Values estimated by a neural network for known or invented materials (not simulated directly).

sodium manganese lead sulfide (Na2MnPb2S6) [P1, No. 1] was studied in ML-r²SCAN+rVV10 shifted to the HSE06 gap, where its theoretical maximum power conversion efficiency of a 0.5 μm thick solar cell from direct absorption equals 24.3 %.
Within ML-r2SCAN, calcium copper silicide (CaCu3Si2) [C2/m, No. 12] is found to have a reflectance at 450 nm of 41.4 %.
YScO3 [P63/mmc] was studied in ML-r2SCAN, where its hole effective mass in the ab plane equals 1.88 m0.
Within ML-HSE06, calcium hafnium molybdenum oxide (Ca2HfMoO6) [P2_1/c, No. 14] is found to have an average volume per atom of 12.2 Å3/atom.
CaZr5Ru4 [P4/mmm] was studied in ML-r2SCAN, where its reflectance at 450 nm equals 46.3 %.
Within ML-r2SCAN, the Ba-Ag-In compound BaAg3In2 [Fdd2, No. 43] is found to have a width of the hyperbolic frequency range of 0.000 eV.
Within ML-r2SCAN, Ca2Zn2Au3 [C2/m] is found to have a ρλ along the worst axis of 20.7 ×10⁻¹⁶ Ω m².
Ni4P3SbSr4 [P4/mmm, No. 123] was studied in ML-r2SCAN, where its ε″ (interband, 5 eV) equals 5.63.
bismuth beryllium tantalum oxide (Bi3Be2Ta3O14) [P3, No. 143] was studied in ML-r²SCAN shifted to the HSE06 gap with spin–orbit coupling, where its predicted E_onset − Eg equals 0.314 eV.
tantalum nitride (10-10) [P-6m2] on top of cubic zirconia(110) was studied in ML-r²SCAN+rVV10 with HSE06 band edges (remark: this method failed a lab check), where its p-type Schottky barrier equals 3.40 eV.
Within ML-r²SCAN+rVV10 and r²SCAN, K2ScBeGaTe5 [Ama2] is found to have a mean polar LO phonon energy of 22.0 meV.
Within ML-r²SCAN+rVV10, iridium(001) in contact with zirconium monosilicide (210) (remark: this method failed a lab check) is found to have a work of adhesion (capped at twice the metal surface energy) of 5.1 J/m^2.
Within ML-r2SCAN, NbCuRuIr [F-43m] is found to have a spin polarisation of the current of -14 %.
Within ML-r2SCAN, H4NaO8P2Rb [P2_1, No. 4] is found to have a cohesive energy Ec including the spin-orbit interaction of 4.50 eV/atom.
Within ML-r²SCAN+rVV10 shifted to the HSE06 gap, ScBr2 [P-1] is found to have a predicted E_onset − Eg of 0.098 eV.
Within ML-r²SCAN+rVV10, potassium gold sulfide (KAuS) [Cmcm, No. 63] is found to have a vibrational Helmholtz free energy at 200 K of -10.0 meV/atom.